Surrogate-model predictions

crystal & theory & remark & work of separation (WoS) [J m-2] \\
\hline
TaS$_{2}$(0001) (P6$_{3}$/mmc) deposited on Ba$_{2}$NF(01-12) (R-3m) & ML-estimated r2SCAN+rVV10 & this method failed a lab check: work of separation & 1.01 \\